Estimated by a model fitted to DFT

Crystal & Space group & System & Theory & Remark & Result \\
\hline
cubic BAs & F-43m, No. 216 & magnesium–tungsten complex ($\mathrm{Mg_{B}}$–$\mathrm{W_{B}}$) & ML-estimated HSE06 & shallow levels aren't counted & transition level above valence band (0/-1) 1.69 eV \\
monoclinic ZrO$_2$ & - & barium–fluorine complex ($\mathrm{Ba_{Zr}}$–$\mathrm{F_{O}}$) & ML-estimated HSE06 & shallow levels aren't counted & transition level above valence band (+1/-1) 1.44 eV \\